Within ML-r2SCAN+U, K7Mo3O13 in P1, no. 1 (at a temperature of 300 K) is found to have a lattice contribution to the thermal diffusivity of 0.37 mm²/s.
ScTaPt2In2 in Pmn21 was studied in ML-DFT-r2SCAN, where its energy separation to the next conduction band equals 0.1 eV.
Within ML-DFT-r2SCAN, Fr7Zr2ZnH2Au5 in Pm, no. 6 is found to have an ε2 at 1.25 eV excluding the intraband (Drude) term of 11.
Within ML-DFT-r2SCAN, Sr3Pr4O9 in R3, no. 146 is found to have a sum of infrared (IR) band intensities of 13311 km/mol.
Within ML-r2SCAN+U, alpha-EuB2O4 is found to have a Weiss temperature θW of 22 K.
Hf3Ru2Ag in P4/mmm was studied in ML-DFT-r2SCAN, where its optical reflectivity R at 650 nm equals 54 %.
RbYZnSe3 in Cmcm, no. 63 (at a temperature of 300 K) was studied in ML-r2SCAN+rVV10, where its lattice thermal conductivity κl in the c direction equals 1.4 W/m-K.
InF3 in C2/m, no. 12 was studied in ML-r2SCAN+rVV10, where its vibrational contribution to the free energy at 100 K equals 46 meV per atom.
Na5Mn3Ni2Pb5O20 in Cmm2, no. 35 was studied in ML-r2SCAN+U and HSE06, where its maximum energy harvesting figure of merit equals 0.7 GPa.
Within ML-DFT-r2SCAN, Ti4Al5Co3Si10Ru22 in I4/mmm, no. 139 is found to have an estimated band gap with SOC of 0.0 eV.
Within ML-DFT-r2SCAN, Hf2IrRu8 in P4/mmm, no. 123 is found to have an elastic modulus of 328 GPa.
Cu7Ni2P4Ir5 in P4/mmm, no. 123 was studied in ML-DFT-r2SCAN, where its best-axis ρλ equals 14 ×10⁻¹⁶ Ω m².